Rough figures, taken from calculations and perturbed at random

approximate HSE06 gives Te on Si's site next to interstitial F in c-Si a binding energy with pair and constituents neutral of 1.77 eV.

approximate HSE06 gives a vacancy left by a missing O atom in the first coordination shell of one H atom in an interstitial position in rutile GeO2 (remark: the atom fills the vacancy; at or just beyond a band edge in HSE06) a +1/-1 level, VBM-referenced of 4.24 eV.

approximate HSE06 predicts that the 1NN complex of the Mg_Hf substitutional defect with one Al atom in place of a host Hf atom in Hf0.5Zr0.5O2 in hafnia's polar orthorhombic form, with Hf and Zr in alternate (001) planes (remark: the host may rearrange around Al_Hf–Mg_Hf(-1)) has a binding energy (positive if they attract) (Al_Hf(0) + Mg_Hf(-1) → Al_Hf–Mg_Hf(-1)) of 1.16 eV.

approximate HSE06 gives Li substituting for Al next to Sc replacing an Al atom in wurtzite AlN (P63mc) a reaction energy gain for Li_Al(0) + Sc_Al(0) → Li_Al–Sc_Al(0) of 0.13 eV.

approximate r2SCAN predicts that Ru migration by the interstitial mechanism in ZnTe (F-43m) (zinc-blende, charge 0, unpaired electrons: 2) (remark: The search reached its limit of time before it had tried every likely hop, so a lower path is likelier than usual) has a kinetic barrier to long-range diffusion (in all three dimensions) of 0.81 eV.

approximate HSE06 gives the La_Hf-Sc_Hf complex in HfO2 (Pca21) (remark: the host may rearrange around La_Hf–Sc_Hf(0)) a binding energy (positive if they attract) (La_Hf(0) + Sc_Hf(0) → La_Hf–Sc_Hf(0)) of 1.26 eV.

approximate HSE06 predicts that aluminum substituting for silicon paired with a missing silicon atom in 3C-SiC (F-43m) (remark: Al_Si–v_Si(0) can rearrange into a lower defect; Al_Si–v_Si can rearrange into a lower defect; Al_Si(0) may not be converged; v_Si can rearrange into a lower defect) has a binding energy associated with Al_Si(0) + v_Si(0) → Al_Si–v_Si(0) of -0.07 eV.

approximate HSE06 gives the O vacancy paired with one Al atom in place of a host Ga atom at nearest-neighbour distance in crystalline InGaZnO4, with Ga and Zn ordered in rows a pair binding energy at total charge 0 of 0.44 eV.

approximate r2SCAN predicts that Li migration by the interstitial mechanism in Si2N2O (Cmc21) (orthorhombic, charge +1) has a migration barrier (along [0 0 1]) of 0.05 eV.

approximate HSE06 predicts that the Hf-on-Si substitution with a vacancy on the Si sublattice as its nearest neighbour in β-Si3N4 (P63/m) (remark: Hf_Si–v_Si(-4) may not be converged; Hf_Si–v_Si can rearrange into a lower defect; some electrons of Hf_Si(-2) may be the host's own; v_Si(-4) may not be converged; v_Si can rearrange into a lower defect) has a Fermi-level-dependent binding energy at the conduction band's bottom of 1.17 eV.

approximate HSE06 gives the Mg_Ga substitutional defect immediately neighbouring S occupying one O site in β-Ga2O3 a thermodynamic charge transition level (+1/-1) from the valence band of 1.9 eV.

approximate r2SCAN predicts that Mo in interstitial configuration carrying total charge +2 in hafnon, HfSiO4 (unpaired electrons: 2) has a migration enthalpy (along [0 0 1]) of 1.2 eV.

approximate HSE06 gives Ge on Zr's site next to Hf on Zr's site in monoclinic ZrO2 (P21/c) a neutral complex dissociation energy of -0.21 eV.

approximate HSE06 gives Mg occupying one C site and a single C vacancy side by side in cubic diamond (C) (remark: Mg_C–v_C(-3) may not be converged; Mg_C–v_C(-4) may not be converged) a -3/-4 charge-state transition energy above the VBM of 5.2 eV.

approximate HSE06 predicts that Te on Sb's site next to Zn on Ga's site in zinc-blende GaSb has a binding energy for all-neutral constituents of 1.41 eV.

approximate HSE06 gives Cd on Ga's site next to In on Ga's site in hexagonal GaN an energy gain upon Cd_Ga(0) + In_Ga(0) → Cd_Ga–In_Ga(0) of 0.25 eV.